BaMn3(P2O7)2 (P2_1/c, No. 14) / ML-r²SCAN+U and HSE06 / static dielectric constant: 8.0
ordered Mg0.75Zn0.25O (Cmmm, No. 65) / ML-DFT (r2SCAN) / static dielectric constant: 12.1
NdCd6GaS9 (P21) / ML-r²SCAN and HSE06 / static dielectric constant: 10.0
KSr2(BO3)Br2 (R32, No. 155) / ML-DFT (r2SCAN) / static dielectric constant: 6.6